Surrogate-model predictions

| Formula | Method | Ideal work of separation (W_sep) [J m⁻²] |
|---|---|---|
| Pm-3m BaSnO3(110)/Pa-3 PtAs2(100) | ML-estimated r²SCAN+rVV10 | 1.23 |
| P6_3/mmc Pt2Si3(10-10)/Pm-3m TiIr3(100) | ML-estimated r²SCAN+rVV10 | 4.32 |